Learned estimates of DFT results for known or invented materials

1. GdLi3As2 [P-3m1], neutral vacancy on the Li sublattice, in the lithium-rich limit: ML-r2SCAN defect formation enthalpy ΔH_f 1.5 eV
2. Co2NiSe4 [Fd-3m], neutral vacancy on the Ni sublattice, in the nickel-rich limit: ML-r2SCAN defect formation enthalpy ΔH_f 1.0 eV
3. AlHf4N2 [Cmcm], neutral vacancy on the N sublattice, in the nitrogen-rich limit: ML-r2SCAN defect formation enthalpy ΔH_f 4.1 eV
4. Y3K2B2N5 [P-6m2], neutral vacancy on the N sublattice, in the nitrogen-rich limit: ML-r2SCAN defect formation enthalpy ΔH_f 4.0 eV